FeV12Si3 (Pmmm, no. 47); ML-r²SCAN; minimum unscreened plasma energy over polarizations 2.27 eV